Learned estimates of DFT results for known or invented materials

| formula | theory | result |
|---|---|---|
| tetragonal zinc silicon arsenide (101) with a monoclinic Ga4GeO8 (001) overlayer, fit 2 | ML-r²SCAN+rVV10 with HSE06 band edges | ΔE_v (Ga4GeO8 relative to ZnSiAs2) -3.36 eV |
| I4/mmm Th2N2Te(101) on R-3m NaInS2(10-11) | ML-r²SCAN+rVV10 with HSE06 band edges | ΔE_v (Th2N2Te relative to NaInS2) 1.96 eV |